Compound & Symmetry & Theory & Result \\
\hline
LiFeF4 & C2/c & ML-HSE & ε$_{∞}$ 2.34 \\
triclinic Ba$_{2}$Na$_{2}$Al$_{8}$SnTe$_{16}$ & P-1, #2 & ML-r²SCAN and r²SCAN+rVV10 & ε$_{∞}$ 6.59 \\
Cd2Ge2AsP3 & C2 & ML-r²SCAN & r2SCAN-calculated ε$_{inf}$ 11.6 \\
monoclinic LiGdP$_{4}$O$_{12}$ (lithium gadolinium tetraphosphate) & C2/c, #15 & ML-r²SCAN & ε$_{∞}$ 2.64 \\
rhombohedral Sr$_{2}$Ca$_{3}$Sn$_{5}$O$_{15}$ & R-3, #148 & ML-r²SCAN & ε$_{∞}$ 3.65 \\
monoclinic TiSi$_{2}$Se$_{6}$ & C2/c, #15 & ML-r²SCAN and r²SCAN+rVV10 & ε$_{∞}$ 8.9 \\
hexagonal CsRbGd2S4 & P-6m2, No. 187 & ML-HSE & ε$_{∞}$ 4.48 \\
monoclinic AsPSe$_{3}$ & P2$_{1}$/c, #14 & ML-r²SCAN & ε$_{∞}$ 7.67 \\